At the ML-DFT (r2SCAN) level, the (100) ordered LaNiGe0.5Si0.5 surface (space group P4mm) shows a surface energy of 1.17 J/m2.